Machine-learning estimates for real and hypothetical materials (not first-principles results):

We ran ML-r2SCAN with hybrid band edges on amorphous La0.8Al0.2O1.5 on GaN (remark: a learned potential made the glass; this method failed a lab check) and found that its ΔEc (La0.8Al0.2O1.5 minus GaN) is 1.89 eV.

When the amorphous Ge0.6Dy0.4O1.8/GaN insulator-semiconductor interface is calculated with ML-r2SCAN with hybrid band edges (remark: a learned potential made the glass; this method failed a lab check; 4f levels left out), the ΔEc (Ge0.6Dy0.4O1.8 minus GaN) is 1.29 eV.

We ran ML-r2SCAN with hybrid band edges on the amorphous Sc0.9Ti0.1O1.55/GaN insulator-semiconductor interface (remark: a learned potential made the glass; this method failed a lab check) and found that its ΔEc (Sc0.9Ti0.1O1.55 minus GaN) is 1.53 eV.

We ran ML-r2SCAN with hybrid band edges on the amorphous Pb2La2O7/4H-SiC insulator-semiconductor interface (remark: a learned potential made the glass; this method failed a lab check) and found that its ΔEc (Pb2La2O7 minus 4H-SiC) is -0.61 eV.

We ran ML-r2SCAN with hybrid band edges on the amorphous Y0.7Hf0.3O1.41N0.16/Si3Ge insulator-semiconductor interface (remark: a learned potential made the glass; this method failed a lab check) and found that its ΔEc (Y0.7Hf0.3O1.41N0.16 minus Si3Ge) is 1.76 eV.

When amorphous Al0.8Ba0.2O1.4 on GaN is calculated with ML-r2SCAN with hybrid band edges (remark: a learned potential made the glass; this method failed a lab check), the ΔEc (Al0.8Ba0.2O1.4 minus GaN) is 2.39 eV.

When the amorphous Al0.7Co0.3O1.5/GaN insulator-semiconductor interface is calculated with ML-r2SCAN with hybrid band edges (remark: a learned potential made the glass; this method failed a lab check), the ΔEc (Al0.7Co0.3O1.5 minus GaN) is 1.90 eV.

When amorphous B0.6La0.4O0.91N0.39 on GaN is calculated with ML-r2SCAN with hybrid band edges (remark: a learned potential made the glass; this method failed a lab check), the ΔEc (B0.6La0.4O0.91N0.39 minus GaN) is 2.26 eV.

When amorphous Y0.7Ga0.3O1.5 on Ga2AsP is calculated with ML-r2SCAN with hybrid band edges (remark: a learned potential made the glass; this method failed a lab check), the ΔEc (Y0.7Ga0.3O1.5 minus Ga2AsP) is 1.02 eV.

When the amorphous Si0.4Ge0.6O2/GaN insulator-semiconductor interface is calculated with ML-r2SCAN with hybrid band edges (remark: a learned potential made the glass; this method failed a lab check), the ΔEc (Ge0.6Si0.4O2 minus GaN) is 1.85 eV.

We ran ML-r2SCAN with hybrid band edges on the amorphous Tb0.6Sm0.4O1.5/1L-WSe2 insulator-semiconductor interface (remark: a learned potential made the glass; this method failed a lab check; 4f levels left out) and found that its ΔEc (Tb0.6Sm0.4O1.5 minus WSe2) is 2.58 eV.

We ran ML-r2SCAN with hybrid band edges on the amorphous Al0.5Hf0.5O1.5N0.17/4H-SiC insulator-semiconductor interface (remark: a learned potential made the glass; this method failed a lab check) and found that its ΔEc (Al0.5Hf0.5O1.5N0.17 minus 4H-SiC) is 0.86 eV.

When the amorphous Ti0.8Ca0.2O1.8/4H-SiC insulator-semiconductor interface is calculated with ML-r2SCAN with hybrid band edges (remark: a learned potential made the glass; this method failed a lab check), the ΔEc (Ti0.8Ca0.2O1.8 minus 4H-SiC) is -0.39 eV.

We ran ML-r2SCAN with hybrid band edges on the amorphous P0.6La0.4O1.5/4H-SiC insulator-semiconductor interface (remark: a learned potential made the glass; this method failed a lab check) and found that its ΔEc (P0.6La0.4O1.5 minus 4H-SiC) is 2.81 eV.

We ran ML-r2SCAN with hybrid band edges on amorphous Pr0.7Al0.3O1.5 on monolayer MoTe2 (remark: a learned potential made the glass; this method failed a lab check; 4f levels left out) and found that its ΔEc (Pr0.7Al0.3O1.5 minus MoTe2) is 2.92 eV.

When the amorphous Si0.9In0.1O1.95/GaAs insulator-semiconductor interface is calculated with ML-r2SCAN with hybrid band edges (remark: a learned potential made the glass; this method failed a lab check), the ΔEc (Si0.9In0.1O1.95 minus GaAs) is 2.59 eV.